Estimated by a model fitted to DFT

N-terminated Ti3AlN (111) covered by Mg (0001) was studied in ML-predicted r2SCAN+rVV10 (remark: this method has passed no lab check, and failed one on pairs that react), where its work of separation equals 1.95 J/m².
Within ML-predicted r2SCAN+rVV10, WSi-terminated W5Si3 (110) covered by Al (001) (remark: this method has passed no lab check, and failed one on pairs that react) is found to have a work of separation of 3.68 J/m².
Within ML-predicted r2SCAN+rVV10, AlB2 (0001) on an Au (110) substrate is found to have a work of separation of 2.91 J/m².
Within ML-predicted r2SCAN+rVV10, InBi (001) on a Nb3Al2C (110) substrate is found to have a work of separation of 1.8 J/m².
Within ML-predicted r2SCAN+rVV10, SrGa4 (101) on a SnSe (100) [Pnma] substrate (remark: this method failed a lab check: work of separation) is found to have a work of separation of 0.83 J/m².
Ba3As2O8 (0001) on an AuBr (001) substrate was studied in ML-predicted r2SCAN+rVV10, where its work of separation equals 0.22 J/m².
Within ML-predicted r2SCAN+rVV10, YSi (001) on a TaNi3 (010) substrate is found to have a work of separation of 3.59 J/m².
Within ML-predicted r2SCAN+rVV10, SrCu2O2 (100) on a PdF4 (010) substrate is found to have a work of separation of 3.4 J/m².
Pd4S (100) on a SrTiO3 (110) substrate was studied in ML-predicted r2SCAN+rVV10 (remark: this method failed a lab check: work of separation), where its work of separation equals 1.23 J/m².
TaRu (101) on a FeNi3 (100) substrate was studied in ML-predicted r2SCAN+rVV10, where its work of separation equals 5.01 J/m².
YNi2 (111) on a hexagonal C (0001) substrate was studied in ML-predicted r2SCAN+rVV10, where its work of separation equals 1.57 J/m².
hexagonal NbN (10-10) on a Ti2AlN (0001) substrate was studied in ML-predicted r2SCAN+rVV10, where its work of separation equals 4.97 J/m².
Cu2SnTe3 (121) on a TaRu (101) substrate was studied in ML-predicted r2SCAN+rVV10, where its work of separation equals 2.48 J/m².
Within ML-predicted r2SCAN+rVV10, LaRhO3 (001) on a MgAl2O4 (110) substrate is found to have a work of separation of 2.91 J/m².
SrPd5 (10-10) on a SrZnF4 (101) substrate was studied in ML-predicted r2SCAN+rVV10 (remark: this method failed a lab check: work of separation), where its work of separation equals 1.32 J/m².
Al(001) on CaO(110) (rock salt structure) was studied in ML-predicted r2SCAN+rVV10 (remark: this method failed a lab check: a work of adhesion's change between two substrates), where its work of separation equals 1.82 J/m².
Within ML-predicted r2SCAN+rVV10, Cmcm FeAl6(001) on P63mc Ru7B3(0001) is found to have a work of separation of 5.19 J/m².
P63/mmc PdTe(10-10) on P-3m1 Ni2In3(01-11) was studied in ML-predicted r2SCAN+rVV10, where its work of separation equals 1.43 J/m².
Within ML-predicted r2SCAN+rVV10, ZrTe (10-10) on a LaSeF (10-14) substrate (remark: this method failed a lab check: work of separation) is found to have a work of separation of 0.38 J/m².
P42/mnm IrO2(101) on Cmcm YGe(010) was studied in ML-predicted r2SCAN+rVV10, where its work of separation equals 3.31 J/m².
HfH2 (101) on a Bi2S3 (100) substrate was studied in ML-predicted r2SCAN+rVV10 (remark: this method failed a lab check: work of separation), where its work of separation equals 0.99 J/m².
Pm-3m YMg(100) on Pm-3m ScPd3(110) was studied in ML-predicted r2SCAN+rVV10, where its work of separation equals 4.13 J/m².
Within ML-predicted r2SCAN+rVV10, Fm-3m Pd(111) on Pm-3n V3Si(110) is found to have a work of separation of 5.12 J/m².
Within ML-predicted r2SCAN+rVV10, FeSi (100) on an AgGaSe2 (101) substrate is found to have a work of separation of 1.43 J/m².